None of the values below was calculated or measured; each is a machine-learned estimate of what the named method would yield. Some random noise has been added.

The table lists the ML-estimated r2SCAN interfacial work of separation for the Cu(111)/baddeleyite-type ZrO2(-111) interface with S at an areal density of 11.3 nm^-2 (remark: not checked against measurements) as 0.1 J/m².
In the ML-estimated HSE06 description of a defect pair in SiGe (F-43m) with substitutional W on the Si site next to one Y atom in place of a host Ge atom, the binding energy (cost of moving the two defects far apart, all species neutral) is 2.8 eV.
For the interfacial work of separation (both surfaces relaxed, impurity retained by the one that binds it more strongly) of Al(001) on MgB2(10-11) (aluminium diboride structure) with B impurities at 1.2e15 cm⁻² trapped beneath the film (remark: this method has passed no lab check, and failed one on pairs that react), ML-estimated r2SCAN+rVV10 yields about 2.41 J/m2.
According to ML-estimated r2SCAN, the relaxed separation energy per unit area for an overlayer of Al3Sc(111) on TaSi2(0001) (C40 structure) with Mg at an areal density of 7.6 nm^-2 at the buried interface (remark: not checked against measurements) equals 1.69 J/m².
The ML-estimated HSE06 result for the defect binding energy (pair and separate parts all uncharged, positive means bound) of a defect pair in bulk 2H-WSe2 with C at a site normally held by Se next to one Zn atom in an interstitial position is about 2.11 eV.
Our ML-estimated HSE06 estimate of the defect binding energy (pair and separate parts all uncharged, positive means bound) for Cd occupying one Si site as a nearest neighbour of the Sc_i defect in SiGe is 1.9 eV.
Checked the ML-estimated r2SCAN relaxed separation work for a film of Mg(0001) on ZrC(001) (rock salt structure) with 11.5 atoms of S per square nanometre at the interface (remark: not checked against measurements) and got about 0.7 J/m2.
Modelling the nearest-neighbour pair of the F_i defect and Ni occupying one Si site in Si (remark: all defects neutral) with ML-estimated HSE06, one finds that the pair binding energy is about 1.3 eV.
ML-estimated r2SCAN+rVV10 puts the impurity-modified work of separation for the interface between Ru(0001) and Ta2C(01-12) (anti-CdI2 structure) containing Cl at a coverage of 1/2 ML (remark: this method has passed no lab check, and failed one on pairs that react) at about 0.65 J/m2.
For a dopant-vacancy complex of composition Sn2Al2V in silicon, the ML-estimated HSE06 vacancy-dopant cluster binding energy (amount by which the neutral cluster lies below all its isolated neutral parts) is 3.8 eV.
In the ML-estimated HSE06 description of wurtzite ZnO containing Si on the O sublattice and Sb occupying one O site as nearest neighbours, the neutral-pair binding energy is 1.41 eV.
With exchange and correlation described by ML-estimated r2SCAN, the interfacial segregation energy (energy at the preferred interface site, taking the semiconductor interior as zero) for an interstitial C atom at the Si(111) face beneath a layer of Pt2Ge (remark: an idealized interface) is -1.8 eV.
Evaluating the pair binding energy (energy of the isolated neutral defects minus that of the neutral pair) for Si with a single C interstitial sitting right next to the Zr_i defect with ML-estimated HSE06 gives about 1.68 eV.
Within ML-estimated HSE06, the neutral-pair binding energy for Bi at a site normally held by Ga immediately neighbouring the H interstitial in β-Ga2O3 comes to 1.2 eV.
The neutral-state binding energy that ML-estimated HSE06 assigns to SiGe, ordered as zinc blende (the real alloy is random) with Ag on the Si sublattice sitting right next to substitutional Ru on the Ge site is about 0.4 eV.
